Surrogate-model predictions

According to estimated HSE06 hybrid DFT, the complex formed by gallium-site lanthanum and gallium-site yttrium (LaGa–YGa) in GaN (remark: shallow levels aren't counted) has a transition level below conduction band (+1/0) of 2.97 eV.
At the ML-HSE06 hybrid DFT level, the complex formed by aluminum-site yttrium and aluminum-site zinc (YAl–ZnAl) in AlN (remark: shallow levels aren't counted) shows a transition level below conduction band (0/-1) of 4.58 eV.